{"formula": "Mg15MnS16", "sg": "Im-3m", "case": "(310) surface plane", "xc": "ML-r²SCAN", "surface energy σ [J/m2]": 0.66}
{"formula": "YAl4N5", "sg": "P63mc", "xc": "ML-HSE06", "ε_∞": 4.70}
{"formula": "palladium", "sg": "Fm-3m", "case": "dilute V impurity", "xc": "ML-r²SCAN", "solution energy E_sol (elemental solute reference) [eV]": -1.54}
{"formula": "Sr2Pd3In6", "sg": "P-62m", "case": "(30-32) surface plane", "xc": "ML-r²SCAN", "work function Φ [eV]": 3.63}
{"formula": "non-crystalline B/Al-doped SiO2 (14 cation % B and 10 cation % Al)", "xc": "ML-r²SCAN+rVV10", "remark": "a learned potential made the glass", "ΔE_f [eV atom⁻¹]": -2.92}
{"formula": "ordered Si0.6Sn0.4O2", "sg": "Cmm2", "xc": "ML-r²SCAN+rVV10, averaged at 300 K", "average effective mass of holes [m₀]": 2.06}
{"formula": "diamond(111) contacted by Mg2La", "xc": "ML-r²SCAN with HSE06 band edges", "remark": "this method failed a lab check", "n-type Schottky barrier height [eV]": 4.11}
{"formula": "Pr2C2H", "sg": "C2/m", "case": "(310) surface plane", "xc": "ML-r²SCAN", "work function Φ [eV]": 2.60}
{"formula": "Ba4Mg4Nb3VF24", "sg": "P-1", "xc": "ML-r²SCAN+U and HSE06", "ε_∞": 2.48}
{"formula": "Sr2TiSe5O2", "sg": "Pnma", "xc": "ML-HSE06", "ε_∞": 6.32}
{"formula": "CaPtO3(001) (Cmcm) with a lithium hydride (100) (Fm-3m) overlayer", "xc": "ML-r²SCAN+rVV10 with HSE06 band edges", "VBM of LiH relative to CaPtO3 [eV]": 0.59}
{"formula": "AcInBi2", "sg": "I4/mmm", "xc": "ML-r²SCAN+rVV10", "bulk modulus B_0 [GPa]": 48.3}